According to ML-r²SCAN+rVV10 with HSE06 band edges, NiAl(110) deposited on LaInO<sub>3</sub>(001) has an electron barrier of 1.27 eV.
At the ML-r²SCAN+rVV10 level, amorphous Ti77Si15Nb8 oxide (remark: a learned potential made the glass) shows a formation energy of -3.20 eV/atom.
At the ML-r2SCAN level, KSiEuO<sub>4</sub> [No. 29] shows a bulk modulus of 85 GPa.
According to ML-r²SCAN with hybrid band edges, the 4H-SiC–Si<sub>0.8</sub>Dy<sub>0.2</sub>O<sub>1.38</sub>N<sub>0.35</sub> interface (remark: a learned potential made the glass; this method failed a lab check; 4f levels left out) has an electron barrier of 2.13 eV.
According to ML-r²SCAN+rVV10, (B<sub>2</sub>O<sub>3</sub>)<sub>0.368</sub>(Al<sub>2</sub>O<sub>3</sub>)<sub>0.342</sub>(TiO<sub>2</sub>)<sub>0.291</sub> glass (remark: a learned potential made the glass) has a Young's modulus of 91 GPa.
At the ML-r²SCAN+rVV10 level, Rb2VS3 [Pm] shows a bulk modulus of 22.1 GPa.
According to ML-r²SCAN+rVV10, (B<sub>2</sub>O<sub>3</sub>)<sub>0.319</sub>(SiO<sub>2</sub>)<sub>0.519</sub>(K<sub>2</sub>O)<sub>0.163</sub> glass (remark: a learned potential made the glass) has a Young's modulus of 31.6 GPa.
At the ML-r2SCAN level, Ir<sub>3</sub>Ti on a HfSiO<sub>4</sub> substrate (remark: a learned potential made the glass; this method failed a lab check) shows an effective work function of 4.71 eV.
According to ML-r²SCAN with hybrid band edges, the 4H-SiC–Zr<sub>0.7</sub>Hf<sub>0.3</sub>O<sub>1.22</sub>N<sub>0.52</sub> interface (remark: a learned potential made the glass; this method failed a lab check) has an electron barrier of -0.24 eV.
At the ML-r2SCAN level, the (211) Sr<sub>2</sub>ScZrO<sub>6</sub> surface [No. 12] shows a work function of 5.87 eV.
According to ML-r2SCAN, the (112) surface of La2Rh4CuSn3 [P-4m2] has a surface energy of 1.15 J/m2.
At the ML-r2SCAN level, glassy Ni<sub>62</sub>Co<sub>20</sub>Si<sub>18</sub> (remark: a learned potential made the glass; the modulus is about 15% above a fully relaxed glass's) shows a Young's modulus of 136 GPa.
According to ML-r²SCANh, ordered Ba<sub>0.5</sub>Sr<sub>0.5</sub>TeO<sub>4</sub> [No. 204] has an electronic permittivity of 3.15.
According to ML-r2SCAN, (WO<sub>3</sub>)<sub>0.837</sub>(Al<sub>2</sub>O<sub>3</sub>)<sub>0.163</sub> glass (remark: a learned potential made the glass) has a static dielectric constant of 8.1.
At the ML-HSE06 + SOC level, In<sub>0.875</sub>Al<sub>0.125</sub>As/In<sub>0.125</sub>Al<sub>0.875</sub>As<sub>0.125</sub>Sb<sub>0.875</sub>, pseudomorphic on Al<sub>0.0625</sub>Ga<sub>0.9375</sub>Sb(001) (remark: this method failed a lab check) shows a hole barrier from the first layer into the second of -0.23 eV.
At the ML-r²SCAN+rVV10 level, Li<sub>6</sub>Hf<sub>2</sub>ZrSe<sub>6</sub>S<sub>3</sub> [No. 5] shows a shear modulus of 32.1 GPa.
According to ML-r2SCAN, crystalline Ta on a HfSiO<sub>4</sub> substrate, with 4.5 interfacial O atoms per nm² (remark: a learned potential made the glass; this method failed a lab check) has an effective work function of 4.17 eV.
At the ML-r²SCAN+U+rVV10 level, CdCo<sub>3</sub>Cl<sub>8</sub> [No. 166] (remark: without LO-TO splitting) shows a top optical phonon of 283 cm-1.
At the ML-HSE06 level, Ga3KMn2Br9 [P-3m1] shows a predicted band gap of 2.65 eV.
At the ML-r²SCAN+rVV10 with HSE06 band edges level, La(111) deposited on LaOBr(001) shows an electron barrier of 0.67 eV.
According to ML-r2SCAN, W<sub>2</sub>O<sub>3</sub> [No. 11] has a bulk modulus of 219 GPa.
According to ML-r2SCAN, the neutral point defect V<sub>Sm</sub> in SmAuIn [No. 189] (samarium-rich environment) has a defect formation energy of 3.19 eV.
At the ML-r2SCAN level, the (010) Na<sub>2</sub>AlF<sub>5</sub> surface [No. 63] shows an ionization energy of 8.03 eV.
At the ML model of a learned potential level, Se<sub>14</sub>S<sub>86</sub> glass shows a density of 2.29 g/cm³.